orthorhombic Ti3NiAu2Al3 intermetallic [Cmcm], (010) surface by ML-DFT-r2SCAN => work function 4.3 eV
orthorhombic Mn3Pd3Pt2 intermetallic [Cmmm] by ML-DFT-r2SCAN => ρ(300 K) 15 μΩ·cm